ML estimates for materials that may not exist:

Mg2La on AlSb(110) by ML-r2SCAN with HSE06 band edges (remark: this method failed a lab check) → hole Schottky barrier 0.83 eV
Ti3Ga4Al2 in C2/m by ML-DFT-r2SCAN → reflectivity at 550 nm 49.4 %
Ba2Ag4Sb4P in Cm by ML-DFT-r2SCAN → second-order elastic constant C12 39 GPa
Ag2CuMnF8 in #3 by ML-r2SCAN+U → magnetization M 0.201 μB per atom
Eu2Ni2SiC in #71 by ML-DFT-PBEsol → mean atomic volume 16.9 Å3/atom
Ca2BiGa in #225 by ML-DFT-r2SCAN → Re(ε) at 633 nm -5.5
C14H14CdN6O3S2 in #15 by ML-r2SCAN + SOC → r2SCAN+SOC band gap 3.04 eV
Sc6SeS5 in #12 by ML-r2SCAN+rVV10 → mass-specific isochoric heat capacity at 298 K 0.536 J g⁻¹ K⁻¹
TiSi2(010) [Fddd] on top of orthorhombic BaCO3(001) by ML-r2SCAN+rVV10 → shortest distance across the interface 1.88 Å
BaHfSe3 in Pnma by ML-DD-r2SCANH with spin-orbit coupling → DD-r²SCANH Eg(min. direct) − Eg(fundamental) 0.000 eV
Na3Mg2CdIn3Te9 in #2 by an ML model of an independent-particle absorption spectrum (r2SCAN, shifted to HSE06's gap) → optical anisotropy Δn (589 nm) 0.170
InxGa1−xAs (x = 0.75)/CdxMg1−xSe (x = 0.375) heterojunction grown on InP(001) by ML-HSE06 + SOC → predicted band gap of Cd0.375Mg0.625Se 2.54 eV
Tl2CoAs4 in #227, neutral Co vacancy, cobalt chemical potential at its upper limit by ML-DFT-r2SCAN → formation energy of the unrelaxed defect 1.44 eV
Zr2Hf4Si3C3 in C2/c by ML-DFT-r2SCAN → atomization energy per atom 7.04 eV atom⁻¹
MgNi3 in R-3m by ML-DFT-r2SCAN → width of the photon-energy range with hyperbolic dispersion 0.000 eV
Ca7NiO8 in P4/mmm by ML-r2SCAN+U → width of the largest phonon bandgap 2 cm^-1
ZrPdIn in F-43m by ML-DFT-r2SCAN → dimensionless Fröhlich coupling strength for electrons 0.272
Ti2BiO in #11 by ML-DFT-r2SCAN → vl 4.04 km s⁻¹
Mg10ScRhSe4 in #2 by ML-DFT-r2SCAN → reflectivity at 633 nm 46.6 %
LiTaFeGe in #59 by ML-r2SCAN+rVV10 shifted to the HSE06 gap → energy at which direct absorption first reaches 1 per micrometre 1.76 eV
Ca2YAl2Ni8 in #139 by ML-DFT-r2SCAN → Re(ε) at 633 nm -7.1
C14H14SeF3O2 in P-1 by ML-r2SCAN+rVV10 shifted to the HSE06 gap → Abbe number 16.0
BiGaMoO6 in #102 by ML-r2SCAN+U shifted to the HSE06 gap → refractive index at a wavelength of 589 nm 2.75
C13H16FNO in #4 by ML-r2SCAN+rVV10 shifted to the HSE06 gap → static refractive index n(0) 1.67